A fitted model's guesses for real and hypothetical materials (not first-principles results)

| Compound | Method | Remark | n-type Schottky barrier height [eV] |
|---|---|---|---|
| Ti₂Cu₃ deposited on Si(111) | ML-r²SCAN with HSE06 band edges | this method failed a lab check | 0.33 |
| SrSi deposited on AlGaN₂(0001) | ML-r²SCAN with HSE06 band edges | this method failed a lab check | 0.57 |
| MgAu deposited on AlN(101̄0) | ML-r²SCAN with HSE06 band edges | this method failed a lab check | 2.80 |
| Mo₂N deposited on GaN(0001̄) | ML-r²SCAN with HSE06 band edges | this method failed a lab check | 1.37 |
| Yb₃Ge₅ deposited on 3C-SiC(001) | ML-r²SCAN with HSE06 band edges | this method failed a lab check | 0.31 |
| Sc₃RuC₄ deposited on Si(110), with In segregated at the interface | ML-r²SCAN with HSE06 band edges | this method failed a lab check | 0.46 |
| LaH2 on c-BN(110) | ML-r²SCAN with HSE06 band edges | this method failed a lab check | 2.18 |
| ScGa deposited on Si(111) | ML-r²SCAN with HSE06 band edges | this method failed a lab check | 0.26 |
| Pt₂Sn₃ deposited on Si(001), with Sr segregated at the interface | ML-r²SCAN with HSE06 band edges | this method failed a lab check | 0.53 |
| Nb3Sn on Si(001), with segregated In | ML-r²SCAN with HSE06 band edges | this method failed a lab check | 0.40 |
| Ca on GaN(0001) | ML-r²SCAN with HSE06 band edges | this method failed a lab check | 0.73 |
| NbH₂ deposited on CdZnTe₂(001) | ML-r²SCAN with HSE06 band edges | this method failed a lab check | 0.59 |
| NiB deposited on GaSb(001) | ML-r²SCAN with HSE06 band edges | this method failed a lab check | 0.36 |
| Hf3Ge2 on GaAs(001) | ML-r²SCAN with HSE06 band edges | this method failed a lab check | 0.62 |
| Sc₃Si₅ deposited on 3C-SiC(001) | ML-r²SCAN with HSE06 band edges | this method failed a lab check | 0.08 |
| Y2Au on AlGaN2(10-10) | ML-r²SCAN with HSE06 band edges | this method failed a lab check | 1.87 |
| TiN on GaN(10-10) | ML-r²SCAN with HSE06 band edges | this method failed a lab check | 0.68 |
| Rh₂P deposited on Si(111) | ML-r²SCAN with HSE06 band edges | this method failed a lab check | 0.51 |
| ScCu₂Ga deposited on AlN(101̄0) | ML-r²SCAN with HSE06 band edges | this method failed a lab check | 2.44 |
| RhSn₂ deposited on H-terminated diamond(001) | ML-r²SCAN with HSE06 band edges | this method failed a lab check | 4.91 |
| YC2 on AlP(110) | ML-r²SCAN with HSE06 band edges | this method failed a lab check | 0.63 |
| Zr2Ga on diamond(001) | ML-r²SCAN with HSE06 band edges | this method failed a lab check | 3.94 |
| NbCr₂ deposited on InAlP₂(001) | ML-r²SCAN with HSE06 band edges | this method failed a lab check | 1.01 |
| Hf₃Si₂ deposited on AlGaN₂(0001̄) | ML-r²SCAN with HSE06 band edges | this method failed a lab check | 1.66 |